Estimated by a model fitted to DFT

With ML-r2SCAN+rVV10, we obtain for P2_13 CoSi(100) with a Pm-3m Sc3InN(100) overlayer a W_sep of 3.7 J/m².
Calculations on P63/mmc PtSb(10-10) on P4/mmm CuAu(001) with ML-r2SCAN+rVV10 yield a W_sep of 2.3 J/m².
Calculations on Pm-3m HoHg(110) with a Pm-3n Nb3Pt(110) overlayer with ML-r2SCAN+rVV10 yield a W_sep of 3.3 J/m².
With ML-r2SCAN+rVV10, we obtain for P63/mmc Ho(10-11) on P63/mmc Li3P(0001) (remark: this method failed a lab check: work of separation) a W_sep of 1.2 J/m².